Learned estimates of DFT results for materials that may not exist.

ML-hybrid DFT (HSE06) run on Lu2S3 (Ia-3), Zr on Lu's site (remark: further charges may be stable) finished: (0/+) CTL above the VBM = 2.45 eV
ML-r2SCAN+rVV10 with HSE06 band edges run on Ba4SiAs4 (P-43n), As vacancy (remark: further charges may be stable) finished: (0/+) CTL above the VBM = 1.25 eV
ML-hybrid DFT (HSE06) run on RuSb2 (#58), iron dopant on an antimony site (Fe_Sb) (remark: further charges may be stable) finished: (0/+) CTL above the VBM = 0.01 eV
ML-r2SCAN with HSE06 band edges run on In2TiEr2Dy6S17 (#62), bromine dopant on a sulfur site (Br_S) (remark: further charges may be stable; 4f levels left out) finished: (0/+) CTL above the VBM = 1.66 eV
ML-hybrid DFT (HSE06) run on Bi2Te3 (#12), antisite tellurium on the bismuth sublattice (Te_Bi) (remark: further charges may be stable) finished: (0/+) CTL above the VBM = 0.57 eV
ML-r2SCAN with HSE06 band edges run on cubic perovskite SrSiO3, cobalt dopant on a strontium site (Co_Sr) (remark: further charges may be stable) finished: (0/+) CTL above the VBM = 0.95 eV
ML-r2SCAN with HSE06 band edges run on MgP2 (#96), carbon dopant on a phosphorus site (C_P) (remark: further charges may be stable) finished: (0/+) CTL above the VBM = 0.38 eV
ML-r2SCAN with HSE06 band edges run on GaAg2BS4 (#82), antisite sulfur on the boron sublattice (S_B) (remark: further charges may be stable) finished: (0/+) CTL above the VBM = 0.54 eV
ML-hybrid DFT (HSE06) run on Hf3Lu4O12 (#2), vanadium dopant on a hafnium site (remark: further charges may be stable) finished: (0/+) CTL above the VBM = 2.09 eV
ML-r2SCAN+rVV10 with HSE06 band edges run on TlAsSe3 (C2/m), H on As's site (remark: further charges may be stable) finished: (0/+) CTL above the VBM = 0.37 eV
ML-hybrid DFT (HSE06) run on Ag3Y3Sb4 (#220), antimony self-interstitial (Sb_i) (remark: further charges may be stable) finished: (0/+) CTL above the VBM = 0.73 eV
ML-hybrid DFT (HSE06) run on ZnCu2GeSe2S2 (#31), antimony dopant on a germanium site (Sb_Ge) (remark: further charges may be stable) finished: (0/+) CTL above the VBM = 0.70 eV
ML-hybrid DFT (HSE06) run on BeCd3S4 (#215), aluminum dopant on a beryllium site (Al_Be) (remark: further charges may be stable) finished: (0/+) CTL above the VBM = 2.76 eV
ML-r2SCAN with HSE06 band edges run on Ti2Tb2O5S2 (#139), tellurium dopant on a titanium site (Te_Ti) (remark: further charges may be stable; 4f levels left out) finished: (0/+) CTL above the VBM = 0.76 eV
ML-r2SCAN+rVV10 with HSE06 band edges run on Ag2InAlSe4 (I-4), Sn on In's site (remark: further charges may be stable) finished: (0/+) CTL above the VBM = 1.35 eV
ML-r2SCAN+rVV10 with HSE06 band edges run on Bi2TeS2 (#160), phosphorus dopant on a sulfur site (P_S) (remark: further charges may be stable) finished: (0/+) CTL above the VBM = 0.27 eV
ML-r2SCAN with HSE06 band edges run on MgBO2F (#121), oxygen self-interstitial (O_i) (remark: further charges may be stable) finished: (0/+) CTL above the VBM = 0.89 eV
ML-hybrid DFT (HSE06) run on InGa7As8 (F-43m), Mg on Ga's site (remark: further charges may be stable) finished: (0/+) CTL above the VBM = 0.01 eV
ML-DD-RSH-CAM run on LaSb3O9 (#63), tin dopant on an antimony site (Sn_Sb) (remark: further charges may be stable) finished: (0/+) CTL above the VBM = 1.21 eV
ML-hybrid DFT (HSE06) run on Ti2Rb2Se5 (#12), barium dopant on a rubidium site (Ba_Rb) (remark: further charges may be stable) finished: (0/+) CTL above the VBM = 1.29 eV
ML-r2SCAN with HSE06 band edges run on BeO (#186), hydrogen at an interstitial site (H_i) (remark: further charges may be stable) finished: (0/+) CTL above the VBM = 5.37 eV
ML-DD-RSH-CAM run on NiScSb (#216), hydrogen at an interstitial site (H_i) (remark: further charges may be stable) finished: (0/+) CTL above the VBM = 0.21 eV
ML-hybrid DFT (HSE06) run on Mg5SeS4 (I4/mmm), Cu on Mg's site (remark: further charges may be stable) finished: (0/+) CTL above the VBM = 0.24 eV
ML-r2SCAN with HSE06 band edges run on Ba4Ta2O9 (P63/m), Mn on Ta's site (remark: further charges may be stable) finished: (0/+) CTL above the VBM = 1.01 eV
ML-r2SCAN with HSE06 band edges run on Li2PtI6O18 (#143), calcium dopant on a lithium site (Ca_Li) (remark: further charges may be stable) finished: (0/+) CTL above the VBM = 2.38 eV
ML-r2SCAN with HSE06 band edges run on AlGaZn3Se6 (#146), gold dopant on a zinc site (Au_Zn) (remark: further charges may be stable) finished: (0/+) CTL above the VBM = 0.40 eV
ML-hybrid DFT (HSE06) run on Ti4BaO9 (#59), lithium at an interstitial site (Li_i) (remark: further charges may be stable) finished: (0/+) CTL above the VBM = 4.08 eV
ML-DD-RSH-CAM run on UCe2Se5 (#9), selenium-site vacancy (V_Se) (remark: further charges may be stable) finished: (0/+) CTL above the VBM = 1.58 eV
ML-r2SCAN with HSE06 band edges run on TbBi2O4Br (P4/mmm), interstitial H (remark: further charges may be stable; 4f levels left out) finished: (0/+) CTL above the VBM = 2.29 eV
ML-DD-RSH-CAM run on SrCaY2B2O8 (P-62m), O vacancy (remark: further charges may be stable) finished: (0/+) CTL above the VBM = 5.36 eV
ML-r2SCAN+rVV10 with HSE06 band edges run on AlZn2AgTe4 (#121), germanium dopant on an aluminum site (Ge_Al) (remark: further charges may be stable) finished: (0/+) CTL above the VBM = 1.10 eV
ML-DD-RSH-CAM run on GaIn7O12 (#15), hydrogen at an interstitial site (H_i) (remark: further charges may be stable) finished: (0/+) CTL above the VBM = 3.74 eV